Rough figures, taken from calculations and perturbed at random

Compound & Space group & Case & Theory & Remark & Result \\
\hline
GaN & P63mc & Zr in interstitial configuration in charge state +2, wurtzite & approximate r2SCAN & - & activation energy for migration (within the (0 0 1) plane) 1.17 eV \\
monoclinic HfO2 & - & Si_Hf-W_Hf complex & approximate HSE06 & some electrons of Si_Hf(-2) may be the host's own; some electrons of W_Hf(-3) may be the host's own & complex binding energy with E_F at the conduction band's bottom -1.09 eV \\
bixbyite In2O3 & - & interstitial F & approximate HSE06 & F_i(+1) can rearrange into a lower defect; F_i can rearrange into a lower defect & transition level above valence band (+1/0) 0.5 eV \\
β-Ga2O3 & - & 0 state of C atom at an interstitial site & approximate r2SCAN & - & hopping barrier for long-range diffusion (along [0 1 0]) 1.97 eV \\